# Approximate values from a learned model for real and hypothetical materials (not simulated directly)

With ML-r2SCAN meta-GGA, we obtain for Au5Ge (R32, rhombohedral) a bulk modulus of 125 GPa. Calculations on the CrCoP2(010) surface (Pmc21, orthorhombic) with an ML model of the study of adsorption in HSE06 (starting from r2SCAN's structures) yield an adsorption energy of O by HSE06 of 0.08 eV. Calculations on a dilute Si solute in Pd (Fm-3m) with ML-r2SCAN meta-GGA yield a heat of solution from its element of -1.83 eV. With ML-HSE06 hybrid DFT, we obtain for a vanadium vacancy in Rb3VO3Se (P-43n, cubic) (remark: further charges may be stable) a transition level above valence band (+1/0) of 2.56 eV. Calculations on monolayer PdS2 on NbC(100) with ML-r2SCAN+rVV10 yield a unrelaxed work of separation of 0.99 J/m². Calculations on La4Tl2Si2O13 (P21/c, monoclinic) with ML-r2SCAN and HSE06 yield a static dielectric constant of 19.3. With an ML model of the study of adsorption in HSE06+D4 (starting from r2SCAN's structures), we obtain for the NaVTcS3(01-2) surface (P-1, triclinic) an adsorption energy of O by HSE06+D4 of 0.35 eV. Calculations on the Ru21Cr8(110) surface (I41/a, tetragonal) with ML-r2SCAN+rVV10 yield a surface energy of 3.12 J/m². Calculations on the (100) surface of Zr3IrPtS3 (Pmma) with ML-RPBE yield an adsorption energy of H by RPBE of -0.37 eV. Calculations on an oxygen vacancy in SnSb2O7 (C2/c, monoclinic) (in the growth that favours it most) with ML-r2SCAN with HSE06 band edges (remark: further charges may be stable) yield a formation energy with Fermi level in mid gap of -0.30 eV. With ML-r2SCAN meta-GGA, we obtain for K3ScSi2O7 (P63/mmc, hexagonal) (at 300 K) an isotopically pure lattice thermal conductivity of 2.38 W/(m K). Calculations on AlSb (001) contacted by AuSn with ML-r2SCAN with HSE06 band edges (remark: this method failed a lab check) yield an electron barrier of 0.98 eV.